Surrogate-model predictions for known or invented materials (not calculations).

YCoSi2NiIr [#123] was studied in ML-r²SCAN, where its G equals 104 GPa.